Q: What does ML-r2SCAN meta-GGA give for a (301)-oriented AlTi8C4 surface (I4/mmm)?
A: The surface energy σ is 2.36 J/m2.

Q: What does ML-r2SCAN meta-GGA give for the (100) surface of Ca3SbO6 (P21/c)?
A: The surface energy σ is 0.91 J/m2.